Machine-learning estimates for real and hypothetical materials:

ML-RPBE run on (0001) Sr₂P surface (R3̄m, rhombohedral) finished: E_ads(N) from RPBE = -0.17 eV
ML-r²SCAN+rVV10 with HSE06 band edges run on P42/ncm AuBr(001) on R3m InGaZnO4(11-20) finished: band offset VBM(AuBr) − VBM(InGaZnO₄) = 0.95 eV
ML-r²SCAN+rVV10 run on FePtS₄ (C2/m, monoclinic) finished: formation energy from the elements = -0.37 eV atom⁻¹
ML-DD-RSH-CAM with spin-orbit coupling run on K₁₂SbPCl₂O₁₀ (P1̄, triclinic) finished: predicted band gap = 6.14 eV